Approximate values from a learned model (not simulated directly).

Lu4AsP3 (space group Amm2), at 300 K by ML-r2SCAN+rVV10 => percentage contribution of tunneling to thermal conductivity 1.0
Sr2OS (space group Pmn21), at 300 K by ML-r2SCAN+rVV10 => percentage contribution of tunneling to thermal conductivity 3.4
Ga2SrTe4 (space group Cccm), temperature: 300 K by ML-r2SCAN+rVV10 => percentage contribution of tunneling to thermal conductivity 5.0
ordered K3.5Li0.5Zn14Sb3.5P7.5 (space group P2_1/c), temperature: 300 K by ML-r2SCAN => percentage contribution of tunneling to thermal conductivity 26.8
O8PSc2V (space group I-4m2), temperature: 300 K by ML-r2SCAN => percentage contribution of tunneling to thermal conductivity 13.9
B2Ca3O9Re (space group P2_1/c), temperature: 300 K by ML-r2SCAN => percentage contribution of tunneling to thermal conductivity 22.0
Ba2O8W3 (space group Ccc2), temperature: 300 K by ML-r2SCAN+U => percentage contribution of tunneling to thermal conductivity 6.1
Cu(OH)F (space group P212121), at 300 K by ML-r2SCAN => percentage contribution of tunneling to thermal conductivity 7.1
Al3Ba5ClO12 (space group P6_3/m), temperature: 300 K by ML-r2SCAN => percentage contribution of tunneling to thermal conductivity 33.1
Li3Ni4O8 (space group C2/m), temperature: 300 K by ML-r2SCAN+U => percentage contribution of tunneling to thermal conductivity 5.2
FeO6Sr2Ta (space group P2_1/c), temperature: 300 K by ML-r2SCAN+U => percentage contribution of tunneling to thermal conductivity 20.6
GaMnNbO6 (space group P4_2nm), temperature: 300 K by ML-r2SCAN+U => percentage contribution of tunneling to thermal conductivity 7.4
Ba2ScFeO5 (space group P1), at 300 K by ML-r2SCAN+U => percentage contribution of tunneling to thermal conductivity 16.8
ordered Ba0.5Sr0.5Zn15S16 (space group P1), temperature: 300 K by ML-r2SCAN+rVV10 => percentage contribution of tunneling to thermal conductivity 5.6
LSO (space group C2/c), temperature: 300 K by ML-r2SCAN => percentage contribution of tunneling to thermal conductivity 11.5
La10W2S3O20 (space group P42/mmc), at 300 K by ML-r2SCAN => percentage contribution of tunneling to thermal conductivity 21.3